Machine-learning estimates, not calculations

Task: estimate the estimated r2SCAN+rVV10 result for an orthorhombic CuTe (001)/orthorhombic BaI2 (001) stack (remark: this method failed a lab check: work of separation).
Answer: interface separation energy 0.21 J/m^2

Q: What does estimated r2SCAN+rVV10 give for Fm-3m Rh(111) on Pnma CaH2(011) (remark: this method failed a lab check: work of separation)?
A: The interface separation energy is 2.4 J/m^2.

Q: What does estimated r2SCAN+rVV10 give for a cubic LaPt2 (110)/cubic YZn (100) stack?
A: The interface separation energy is 3.29 J/m^2.

Q: What does estimated r2SCAN+rVV10 give for a hexagonal Ta5N6 (10-10)/C49 ZrSi2 (021) stack?
A: The interface separation energy is 2.92 J/m^2.

Q: What does estimated r2SCAN+rVV10 give for a L12 NbRh3 (110)/tetragonal Nb4O5 (100) stack?
A: The interface separation energy is 4.18 J/m^2.

Q: What does estimated r2SCAN+rVV10 give for a trigonal CaZn2P2 (0001)/orthorhombic Ag3PSe4 (010) stack?
A: The interface separation energy is 0.77 J/m^2.

Q: What does estimated r2SCAN+rVV10 give for Pnma PtSi(101) on Pm-3m LuPd(110)?
A: The interface separation energy is 2.99 J/m^2.

Q: What does estimated r2SCAN+rVV10 give for a cubic Ir (111)/tetragonal Zr2Si (211) stack?
A: The interface separation energy is 5.16 J/m^2.

Task: estimate the estimated r2SCAN+rVV10 result for P63/mmc Hf(0001) on R-3c AlF3(0001) (remark: this method failed a lab check: work of separation).
Answer: interface separation energy 1.87 J/m^2

Q: What does estimated r2SCAN+rVV10 give for a CrB-type TaB (111)/tetragonal Ca4Sb2O (001) stack (remark: this method failed a lab check: work of separation)?
A: The interface separation energy is 1.63 J/m^2.

Q: What does estimated r2SCAN+rVV10 give for a cubic TiRu (100)/sulvanite-type Cu3VSe4 (100) stack (remark: this method failed a lab check: work of separation)?
A: The interface separation energy is 2.36 J/m^2.

Task: estimate the estimated r2SCAN+rVV10 result for a tetragonal Hf5Te4 (110)/D03 Fe3Al (100) stack.
Answer: interface separation energy 2 J/m^2